CRh (Pmma), (112)-oriented surface by an ML model of the study of adsorption in HSE06 (starting from r²SCAN's structures) → adsorption energy of CO by HSE06 -1.67 eV
B₂CuMn₅ (I4/mcm), (112)-oriented surface by an ML model of the study of adsorption in HSE06+D4 (starting from r²SCAN's structures) → adsorption energy of CO by HSE06+D4 -2.16 eV
YCu5Sn3 (Cmcm), (010) surface by ML-RPBE → adsorption energy of H by RPBE -0.11 eV
BiHg₂O₆V (R-3), (12-32)-oriented surface by ML-RPBE → adsorption energy of H by RPBE -0.40 eV
LiYRuH6 (F-43m), (110) surface by ML-RPBE → adsorption energy of CO by RPBE -0.79 eV
SbTe₂Ti₂ (R-3m), (11-20)-oriented surface by an ML model of the study of adsorption in HSE06 (starting from r²SCAN's structures) → adsorption energy of OH by HSE06 -1.56 eV
AgB₂Pd₃ (P4/mmm), (001)-oriented surface by ML-DFT (r2SCAN) → adsorption energy of OH by r2SCAN 0.04 eV
CuSe₂Y₃ (Immm), (031)-oriented surface by an ML model of the study of adsorption in HSE06 (starting from r²SCAN's structures) → adsorption energy of H by HSE06 -0.77 eV